Estimates for ideal, clean interfaces

## P63/mmc Pt2Si3(0001) on P-62m Pd2Si(0001)
ML-estimated r²SCAN+rVV10 results
work of separation per unit area: 3.1 J/m^2

## PrB6(111)/NiB(010) junction
ML-estimated r²SCAN+rVV10 results
work of separation per unit area: 2.04 J/m^2

## TiRu(111)/Re(10-10) junction
ML-estimated r²SCAN+rVV10 results
work of separation per unit area: 4.65 J/m^2

## NbPd3(101)/AlGaAs2(100) [zincblende (110)] junction
ML-estimated r²SCAN+rVV10 results
remark: this method failed a lab check: work of separation
work of separation per unit area: 2.79 J/m^2

## Ta(100)/ScB2(11-20) junction
ML-estimated r²SCAN+rVV10 results
work of separation per unit area: 4.13 J/m^2

## Fe(110)/SrIn2P2(0001) junction
ML-estimated r²SCAN+rVV10 results
remark: this method failed a lab check: work of separation
work of separation per unit area: 2.06 J/m^2

## Pt(111)/Ti-terminated Ti5Si3(0001) interface
ML-estimated r²SCAN+rVV10 results
remark: this method has passed no lab check, and failed one on pairs that react
interface separation energy: 5.46 J/m^2

## DyH2(110)/Ca2Al2O5(010) junction
ML-estimated r²SCAN+rVV10 results
remark: this method failed a lab check: work of separation
work of separation per unit area: 1.73 J/m^2

## Im-3m Na(110) on P-6m2 MoC(11-20)
ML-estimated r²SCAN+rVV10 results
work of separation per unit area: 1.46 J/m^2

## AcH2(110)/Sr3BiN(110) junction
ML-estimated r²SCAN+rVV10 results
remark: this method failed a lab check: work of separation
work of separation per unit area: 1.06 J/m^2

## MnTiO3(10-14)/Cu2SiS3(010) junction
ML-estimated r²SCAN+rVV10 results
work of separation per unit area: 1.09 J/m^2

## Ca3AsN(100)/PdS(110) junction
ML-estimated r²SCAN+rVV10 results
work of separation per unit area: 1.35 J/m^2

## CoAl(111)/TiSi2(010) (Cmcm) junction
ML-estimated r²SCAN+rVV10 results
work of separation per unit area: 4.92 J/m^2

## ZrGe2(001)/BeF2(10-11) junction
ML-estimated r²SCAN+rVV10 results
remark: this method failed a lab check: work of separation
work of separation per unit area: 0.64 J/m^2

## Mo3Si(100)/ZrN(100) junction
ML-estimated r²SCAN+rVV10 results
work of separation per unit area: 2.67 J/m^2

## LaMg(110)/Fe2B(101) junction
ML-estimated r²SCAN+rVV10 results
work of separation per unit area: 2.78 J/m^2

## LaPt2(100)/Ni3Ge(100) junction
ML-estimated r²SCAN+rVV10 results
work of separation per unit area: 3.64 J/m^2

## Im-3m V(100) on P6/mmm NbAu2(11-20)
ML-estimated r²SCAN+rVV10 results
work of separation per unit area: 3.88 J/m^2

## Rh(110)/TiO2(110) (P42/mnm) junction
ML-estimated r²SCAN+rVV10 results
remark: this method failed a lab check: work of separation
work of separation per unit area: 1.32 J/m^2

## Y3Ge4(001)/Ca2PI(0001) junction
ML-estimated r²SCAN+rVV10 results
remark: this method failed a lab check: work of separation
work of separation per unit area: 0.37 J/m^2

## YGa2(0001)/Zr3O(0001) junction
ML-estimated r²SCAN+rVV10 results
work of separation per unit area: 3.2 J/m^2

## Ni3P(110)/BaO(100) junction
ML-estimated r²SCAN+rVV10 results
remark: this method failed a lab check: work of separation
work of separation per unit area: 1.05 J/m^2

## Ti(0001)/AlB2-type YSi2(10-11) junction
ML-estimated r²SCAN+rVV10 results
work of separation per unit area: 3.44 J/m^2

## ZrTe(10-11)/PrH2(111) junction
ML-estimated r²SCAN+rVV10 results
work of separation per unit area: 1.59 J/m^2

## Fm-3m Co(100) on C2/m TaSb2(20-1)
ML-estimated r²SCAN+rVV10 results
work of separation per unit area: 2.54 J/m^2

## Ru(10-10)/LiF(100) junction
ML-estimated r²SCAN+rVV10 results
remark: this method failed a lab check: work of separation
work of separation per unit area: 0.62 J/m^2

## tetragonal PbTiO3(100)/RuS2(100) junction
ML-estimated r²SCAN+rVV10 results
work of separation per unit area: 1.06 J/m^2

## NiB(010)/BaSnO3(100) junction
ML-estimated r²SCAN+rVV10 results
remark: this method failed a lab check: work of separation
work of separation per unit area: 1.95 J/m^2

## YPt2(110)/hexagonal GaN(10-10) junction
ML-estimated r²SCAN+rVV10 results
remark: this method failed a lab check: work of separation
work of separation per unit area: 2.38 J/m^2

## I4/mmm Sr3Ti2O7(001) on Fm-3m MgSe(100)
ML-estimated r²SCAN+rVV10 results
work of separation per unit area: 1.22 J/m^2

## P63/mmc Sr(0001) on I4/mcm Pt3Ge(101)
ML-estimated r²SCAN+rVV10 results
work of separation per unit area: 2.73 J/m^2

## CoGa3(100)/ZnTe(100) junction
ML-estimated r²SCAN+rVV10 results
remark: this method failed a lab check: work of separation
work of separation per unit area: 1.17 J/m^2